| Compound | Space group | System | Method | Remark | Result |
|---|---|---|---|---|---|
| CdSbP | C2 | Se atom occupying a P lattice site, at the defect's most favorable μ limit | ML-r²SCAN+rVV10 with HSE06 band edges | further charges may be stable | defect formation energy at mid-gap 0.9 eV |
| Cu2Ga2SeS3 | C2 | N on Se's site, in the growth that favours it most | ML-r²SCAN with HSE06 band edges | further charges may be stable | defect formation energy at mid-gap 1.7 eV |
| C10H14O3 | P2_1 | As atom occupying an O lattice site | an ML model of the study of a defect (r²SCAN, against HSE06's band edges, with one trapped carrier's self-interaction removed) | further charges may be stable | defect formation energy (DFE) with E_F at the center of the band gap, under defect-favoring growth conditions 2.4 eV |
| beta-zinc(II) oxalate | - | Cl atom occupying an O lattice site, at the defect's most favorable μ limit | ML-r²SCAN with HSE06 band edges | further charges may be stable | defect formation energy at mid-gap 2.3 eV |
| SrCaP2 | P-62m | Se atom occupying a P lattice site, at the defect's most favorable μ limit | ML-r²SCAN+rVV10 with HSE06 band edges | further charges may be stable | defect formation energy at mid-gap 1.3 eV |
| Cd2ZnSe2S | Cmc2_1 | Li atom occupying a Zn lattice site, at the defect's most favorable μ limit | ML-r²SCAN+rVV10 with HSE06 band edges | further charges may be stable | defect formation energy at mid-gap 0.2 eV |
| Sr2Sc2O5 | C2/m | H at an interstitial site | an ML model of the study of a defect (r²SCAN, against HSE06's band edges) | further charges may be stable | defect formation energy (DFE) with E_F at the center of the band gap, under defect-favoring growth conditions 0.8 eV |
| ScOF (scandium oxide fluoride) | Pmmn | native F interstitial, at the defect's most favorable μ limit | ML-r²SCAN+rVV10 with HSE06 band edges | further charges may be stable | defect formation energy at mid-gap 0.2 eV |
| Ba4YCuW2O12 | R-3m | Y-site vacancy, at the defect's most favorable μ limit | ML-r²SCAN with HSE06 band edges | further charges may be stable | defect formation energy at mid-gap -0.5 eV |
| YPdSb | F-43m | Se on Sb's site, in the growth that favours it most | ML-r²SCAN with HSE06 band edges | further charges may be stable | defect formation energy at mid-gap 1.5 eV |
| Ba3SrO4 | Cmmm | Ba-site vacancy, at the defect's most favorable μ limit | ML-r²SCAN with HSE06 band edges | further charges may be stable | defect formation energy at mid-gap 0.0 eV |
| PbO (plumbous oxide) | P4/nmm | N atom occupying an O lattice site, at the defect's most favorable μ limit | ML-r²SCAN+rVV10 with HSE06 band edges | further charges may be stable | defect formation energy at mid-gap 2.6 eV |
| BeS (beryllium monosulfide) | F-43m | Al atom occupying a Be lattice site, at the defect's most favorable μ limit | ML-r²SCAN with HSE06 band edges | further charges may be stable | defect formation energy at mid-gap 0.0 eV |
| Zn2Ge2AsP3 | C2 | Ge-site vacancy, at the defect's most favorable μ limit | ML-r²SCAN with HSE06 band edges | further charges may be stable | defect formation energy at mid-gap 1.7 eV |
| CdCa3O4 | Pnn2 | Co atom occupying a Cd lattice site, at the defect's most favorable μ limit | ML-r²SCAN with HSE06 band edges | further charges may be stable | defect formation energy at mid-gap 0.0 eV |
| KSb | P21/c | N on Sb's site, in the growth that favours it most | ML-r²SCAN+rVV10 with HSE06 band edges | further charges may be stable | defect formation energy at mid-gap 2.7 eV |
| Tl5BiTe4 | C2/m | Bi vacancy, in the growth that favours it most | ML-r²SCAN with HSE06 band edges | further charges may be stable | defect formation energy at mid-gap 0.4 eV |
| Zn4SiN4 | P4_2/nmc | C atom occupying a N lattice site | an ML model of the study of a defect (r²SCAN, against HSE06's band edges, with one trapped carrier's self-interaction removed) | further charges may be stable | defect formation energy (DFE) with E_F at the center of the band gap, under defect-favoring growth conditions 2.4 eV |
| Ba2Si5P8 | Pmn2_1 | Fe at an interstitial site | an ML model of the study of a defect (r²SCAN, against HSE06's band edges) | further charges may be stable | defect formation energy (DFE) with E_F at the center of the band gap, under defect-favoring growth conditions 1.8 eV |
| InSbS3 | Pnma | V on In's site | an ML model of the study of a defect (r²SCAN, against HSE06's band edges) | further charges may be stable | defect formation energy (DFE) with E_F at the center of the band gap, under defect-favoring growth conditions 0.3 eV |
| Ag3BiAl2Se6 | C2 | Si atom occupying an Al lattice site, at the defect's most favorable μ limit | ML-r²SCAN with HSE06 band edges | further charges may be stable | defect formation energy at mid-gap 0.6 eV |
| Ag2CdSiTe2S2 | Fmm2 | S-site vacancy, at the defect's most favorable μ limit | ML-r²SCAN+rVV10 with HSE06 band edges | further charges may be stable | defect formation energy at mid-gap 1.3 eV |
| Cs4Cu6S5 | P31m | Cs vacancy, in the growth that favours it most | ML-r²SCAN with HSE06 band edges | further charges may be stable | defect formation energy at mid-gap 0.7 eV |
| YGe2N3 | Cmce | Y-site vacancy, at the defect's most favorable μ limit | ML-r²SCAN with HSE06 band edges | further charges may be stable | defect formation energy at mid-gap 3.8 eV |
| Ta2Pd3S8 | Pbam | Pd on Ta's site, in the growth that favours it most | ML-r²SCAN with HSE06 band edges | further charges may be stable | defect formation energy at mid-gap 2.0 eV |
| BaSnAsP | I212121 | As vacancy, in the growth that favours it most | ML-r²SCAN+rVV10 with HSE06 band edges | further charges may be stable | defect formation energy at mid-gap 1.2 eV |
| Al4SbN3 | P-43m | Fe at an interstitial site | an ML model of the study of a defect (r²SCAN+rVV10, against HSE06's band edges) | further charges may be stable | defect formation energy (DFE) with E_F at the center of the band gap, under defect-favoring growth conditions 2.5 eV |
| PbTeSe3 | R3c | Te on Se's site, in the growth that favours it most | ML-r²SCAN with HSE06 band edges | further charges may be stable | defect formation energy at mid-gap 0.1 eV |
| Ca2InS4 | P-1 | Ca antisite on the In site, at the defect's most favorable μ limit | ML-r²SCAN+rVV10 with HSE06 band edges | further charges may be stable | defect formation energy at mid-gap 0.6 eV |
| K3Y(PO4)2 | P2_1 | K-site vacancy, at the defect's most favorable μ limit | ML-r²SCAN with HSE06 band edges | further charges may be stable | defect formation energy at mid-gap -0.7 eV |
| NbHSeS | R3m | Co at an interstitial site, at the defect's most favorable μ limit | ML-r²SCAN+rVV10 with HSE06 band edges | further charges may be stable | defect formation energy at mid-gap 2.1 eV |
| Mg8ZnN6 | P6_3/mcm | Li atom occupying a Zn lattice site | an ML model of the study of a defect (r²SCAN, against HSE06's band edges) | further charges may be stable | defect formation energy (DFE) with E_F at the center of the band gap, under defect-favoring growth conditions 1.7 eV |